# Values estimated by a neural network for possibly hypothetical materials

C₆NbSr₂Ti₂ [P3̄m1, trigonal]
functional: ML-r2SCAN+rVV10
G-modulus: 92 GPa